Estimated by a model fitted to DFT

According to ML-predicted r²SCAN+rVV10, P42/mnm TaO2(110) on P63/mmc Os(0001) has an ideal work of separation of 2.28 J m-2.

At the ML-predicted r²SCAN+rVV10 level, NaCl-type TbTe(100)/cubic LaPd₃(111) shows an ideal work of separation of 1.48 J m-2.

At the ML-predicted r²SCAN+rVV10 level, hexagonal Ru(10-11)/rhombohedral Sb(01-15) shows an ideal work of separation of 2.59 J m-2.

At the ML-predicted r²SCAN+rVV10 level, Pnma Sr3SiO(010) on P4/mbm RbAlF4(111) shows an ideal work of separation of 0.73 J m-2.